Estimates for ideal, clean interfaces

Calculations on trinickel silicide (110)/SrGa4(101) with ML-r2SCAN+rVV10 yield a work of separation of 3.5 J/m². Calculations on tetrairon nitride (100)/magnesium telluride (11-20) with ML-r2SCAN+rVV10 (remark: this method failed a lab check: work of separation) yield a work of separation of 1.33 J/m².